KRbTa2W2N8 (I212121)
functional: ML-r2SCAN+rVV10
bulk modulus: 53 GPa

Ti2TlC (P-4m2)
functional: ML-DFT-r2SCAN
estimated VBM–CBM gap: 0.00 eV

largely disordered Y3Ru on amorphous ZrO2 with 2 O/nm² between them
functional: ML-DFT-r2SCAN
remark: a learned potential made the glass; this method failed a lab check
effective work function (EWF): 3.46 eV

film of fcc Ag(110) on cubic Rb2O(111), fit 2
functional: ML-r2SCAN+rVV10 with HSE06 band edges
remark: this method failed a lab check
φBn: 2.08 eV

amorphous Pd60Al40 oxide
functional: ML-r2SCAN+rVV10
remark: a learned potential made the glass
density (d): 5.12 g/cm³

LaSnN2O3F7 (C222), point defect F_{i}, in the growth environment that most promotes this defect
functional: ML-r2SCAN+rVV10 with HSE06 band edges
remark: further charges may be stable
defect formation energy with EF halfway between the VBM and CBM: 1.38 eV

Cd2OS (I-42d)
functional: ML-DFT-r2SCAN
shear modulus of elasticity: 16.5 GPa

SrMgSn3O8 (P6_3mc)
functional: ML-DFT-HSE06
estimated VBM–CBM gap: 4.02 eV

Hf2TiMn3Pb2O14 (P-1)
functional: ML-DFT-r2SCAN
average lattice thermal conductivity κL at 300 K without isotope scattering (Boltzmann transport equation, r2SCAN): 2.23 W/m-K

BaAg2GeSe4 (I222), point defect Au_{Se}, in the growth environment that most promotes this defect
functional: ML-r2SCAN+rVV10 with HSE06 band edges
remark: further charges may be stable
defect formation energy with EF halfway between the VBM and CBM: 1.18 eV

(NH4)3CsSn4Cl12 (I23)
functional: ML-r2SCAN+rVV10
hole effective mass mp*: 1.46 m₀

C11H13ON4Cl (P1)
functional: ML-DFT-r2SCAN
electronic part of the relative permittivity at the r²SCAN level: 2.79